crystal, symmetry, case, functional, result
Sr2YBiSe5, "C2, monoclinic", -, ML-r²SCAN+rVV10, elastic stiffness C44 26 GPa
LiSr2(SiN2)I3, "P-1, triclinic", at 300 K, ML-r²SCAN, percentage contribution of tunneling to thermal conductivity 21
Y2In2AgRh, "I-42m, tetragonal", -, ML-r²SCAN, reflectivity for light of wavelength 650 nm 52 %
SrInBi2, "C2/c, monoclinic", -, ML-r²SCAN+rVV10, density of states at the Fermi level with spin-orbit coupling 0.43 per eV per atom